Estimates for ideal, clean interfaces

surrogate r2SCAN+rVV10 gives tetragonal TaMoN(001) on top of bcc Na(100) a work of separation of 0.72 J/m².
surrogate r2SCAN+rVV10 gives tetragonal CdAs2(110) on top of orthorhombic CsCuO(110) a work of separation of 0.84 J/m².